Please note that all values here are machine-learned estimates of the indicated method's results, not actual calculations or measurements. Some random noise has been added.

In the case of the Ag_i defect at an interface site in the Zr3Si2/Ge(111) stack (remark: an idealized interface), the minimum segregation energy (interface minus semiconductor interior, at the most favourable site) from estimated DFT (r2SCAN) is -2.2 eV.
Evaluating the segregation energy for Pd at an interstitial site at the interface that SiGe(001) forms with Be (remark: an idealized interface) with estimated DFT (r2SCAN) gives about -2.1 eV.
With exchange and correlation described by estimated DFT (r2SCAN), the dopant segregation energy (best interface site relative to the semiconductor interior, negative if the interface is preferred) for Mg on a host lattice site at the boundary between Ge(111) and a film of Ni3Ge (remark: an idealized interface) is -1.8 eV.
The estimated DFT (r2SCAN) value of the interface segregation energy for interstitial Zr in the interfacial region of Mo3Ge/Si(001) (remark: an idealized interface) is -3.17 eV.
Within estimated DFT (r2SCAN), the segregation energy per dopant atom for a substitutional Sb atom at the boundary between Ge(110) and a film of Hf5Si3 (remark: an idealized interface) comes to -1.4 eV.
The entry for Al substituting for Si at the plane of contact between amorphous Ta0.8Zr0.2O2.4 and SiGe3(001) (remark: an idealized interface; a learned potential made the glass) records the estimated DFT (r2SCAN) segregation energy (final minus initial energy as the dopant leaves the semiconductor interior for the best interface site) as about -0.6 eV.
The estimated DFT (r2SCAN) functional places the segregation energy (negative when the best interface site is more stable than a site inside the semiconductor) for interstitial Zr at the buried interface of HfN-covered Si(111) (remark: an idealized interface) at -1.24 eV.
